| Formula | Symmetry | Method | Remark | Log moment slope with log volume |
|---|---|---|---|---|
| IrCrBaO$_6$ | P312 | ML-r2SCAN+U | - | 0.49 |
| Cr$_4$Fe$_3$LaO$_{12}$ | Im$\bar{3}$ | ML-r2SCAN+U | - | 0.20 |
| IrNi$_4$Y | F$\bar{4}$3m | ML-r2SCAN | - | 1.44 |
| Ir$_2$Lu$_2$O$_7$ | Fd$\bar{3}$m | ML-r2SCAN | - | 0.26 |
| CuPd3S8 | Pm | ML-r2SCAN | - | 2.51 |
| Co2NiCu5 | R-3m | ML-r2SCAN | - | 0.62 |
| Au$_2$NiBa$_6$ | Pnnm | ML-r2SCAN | - | -0.02 |
| YNiSi | Pnma | ML-r2SCAN | - | 0.86 |
| Fe$_3$BiSr$_2$O$_8$ | P4/mmm | ML-r2SCAN+U | - | 0.10 |
| Mg$_5$Fe$_6$Sm$_3$ | Pm$\bar{3}$m | ML-r2SCAN | 4f moments left out | 0.68 |
| KHf2Ta2Co2Au2 | Pmc21 | ML-r2SCAN | - | 2.72 |
| FeAg$_2$ | R3m | ML-r2SCAN | - | 0.33 |
| Be$_{26}$YEu$_2$Sm$_3$N | C2/m | ML-r2SCAN | 4f moments left out | 0.13 |
| RuGdSrO$_6$ | P2$_1$/c | ML-r2SCAN | - | 0.04 |
| Ag$_7$VSc$_2$Te$_8$Se | Pm | ML-r2SCAN+rVV10 | - | 0.38 |
| Cr$_4$Zn$_2$TiSiSe$_{12}$ | P4mm | ML-r2SCAN | - | 0.38 |
| IrPt6Cu | Fm-3m | ML-r2SCAN | - | 7.10 |
| V$_2$CuTe$_2$O$_{10}$ | P$\bar{1}$ | ML-r2SCAN | - | 0.12 |
| tetragonal EuNi₂Sb₂ | I4/mmm | ML-r2SCAN | - | 0.04 |
| Cu$_2$CaPN | Cmcm | ML-r2SCAN | - | 2.43 |
| NbIrAu | P2/m | ML-r2SCAN | - | 4.05 |
| CuNa$_2$O$_2$ | C2/m | ML-r2SCAN | - | 0.06 |
| Ni$_3$In$_4$Cr$_2$BaO$_{14}$ | P3m1 | ML-r2SCAN | - | 0.31 |